Estimates, from a fitted model

# ML-estimated atomic volume Ω [Å³]; ML-estimated polycrystalline shear modulus [GPa]
Sn5Ir6V2 (space group P-62m, hexagonal): 17.40, 70
La0.61Y0.39H3: 10.64, 44.9
KH2C3N2: 13.01, 6.9
K3GaBr6: 33.4, 6.1
NCl3: 25.0, 4.41
Ta3Te5Cl7: 27.1, 13.2
Ti0.49Zr0.51O2: 11.19, 85
Tm3Zn3Ge2SbO14: 12.30, 49.3
LaCo2: 16.89, 26.5
AgS3Cl: 23.2, 7.2
NaOs2O6: 12.41, 73
Cs6Ag4Sn9Hg3S26: 28.4, 12.2
YAs3O9: 13.71, 36.3
Eu6RuCl10: 26.8, 16.3
Cu2GeSe2.63S0.37: 21.2, 25.1
MgPK5C2O4: 19.92, 14.6